Approximate values: calculated results with some random noise added.

For a carbon–carbon defect pair (C_O–C_O) in α-quartz O2Si (remark: C_O–C_O(-2) has rearranged away from the named sites), we find the approximate HSE06 transition level below conduction band (-1/-2) to be 0.70 eV.
In the case of a magnesium–silicon defect pair (Mg_B–Si_B) in hexagonal BN (remark: the host may rearrange around Mg_B–Si_B(-2)), the binding energy (positive if they attract) (Fermi level at the conduction band's bottom) from approximate HSE06 is 0.83 eV.
For HfNI on HfS2, approximate r2SCAN+rVV10 with HSE06 band edges gives the electron barrier from the lower sheet into the upper as 0.77 eV.
For the metastable transition level below conduction band (-1/-2) of a hydrogen–hydrogen defect pair (H_i–H_i) in HfO4Zr (Pc, ordered alloy structure), approximate HSE06 yields about 2.67 eV.
The migration barrier (in all three dimensions) obtained with approximate r2SCAN for Mg migration by the interstitial mechanism in SiGe (F-43m, ordered zinc-blende, charge +2) is 0.98 eV.
Note that the approximate HSE06 binding energy (positive if they attract) (C_Si(+1) + v_Si(0) → C_Si–v_Si(+1)) for C on Si's site next to a vacancy of Si in β-Si3N4 (P63/m) (remark: C_Si–v_Si(+1) can rearrange into a lower defect; the host may rearrange around C_Si–v_Si(+1); C_Si–v_Si can rearrange into a lower defect; v_Si can rearrange into a lower defect) is about 2.7 eV.
In the case of Fm-3m GeTe(110) on Cmc21 BaZnF4(010), the valence offset (film less substrate) from approximate r2SCAN+rVV10 with HSE06 band edges is about 4.70 eV.
